Estimates, from a fitted model

ML-estimated enthalpy of formation [eV/atom]:
HfSiS4: -1.30
AgTa3: 0.10
Zr2Cr: -0.04
Tl2SeBr6: -0.54
Br0.03N1.97O5: -0.09
CoMn3: -0.13
Mg5In3: -0.13
Tl(CsTe)2 (I4/mmm): -0.90
NdV6S6HO34: -1.95
Na7Ru3ClO13: -1.51
Ba2YCl7: -2.85
Zr2Si3Ge: -0.71
NiPd3S7: -0.31
W3Cu4: 0.17
Hg3N2: 0.44
RuSi2: -0.50
MgTiHgPd3: -0.55
GaBMo: -0.36
CI2: 0.46
La2Eu6SO11: -3.41
CuSn4: -0.04
LaPO3: -3.23
FeC: 0.08
Nd3Ni13N2: -0.39